Estimates, from a fitted model

ML-estimated electrical resistivity ρ [μΩ cm]:
Sr(PtAl)₂ 25.2
Ca₃Ir₄P₄ 166
TbTe₂ 44.3
Ba₃Ga₂Ge₂ 235
Eu₂Cu₉Cd₃W₇ (P6̄) 46.3
Rb₂GaRu (F4̄3m) 57
Cu4GaCo 16.4
CoDySn₂ (Cmcm) 63
In₂P 45.2
NaGeIn 328
YCu₂Si₀.₉Mg₁.₁ 30.2
YbAl2Pb 32.9
Ga₂Cr₂C (P6₃/mmc) 82
GdOSi₂ 98
Hg₂Re₂O₇ 392
Ir₀.₇₅Ga₂.₂₅W 102